Surrogate-model predictions for possibly hypothetical materials.

Q: What does ML-HSE06 hybrid DFT give for PbCdOF<sub>2</sub> [I4/mmm]?
A: The predicted energy band gap is 3.3 eV.

Task: estimate the ML-r2SCAN meta-GGA result for Tb6MnPb2S14 [I212121] (at 300 K).
Answer: phonon thermal conductivity of the isotopically pure crystal 1.1 W m-1 K-1

Task: estimate the ML-r2SCAN meta-GGA result for Si<sub>5</sub>Co<sub>4</sub>Zn [P4/mmm].
Answer: plasma frequency 4.4 eV

Task: estimate the ML-r2SCAN meta-GGA result for TaMoB<sub>3</sub> [Cmcm].
Answer: plasma frequency 5.5 eV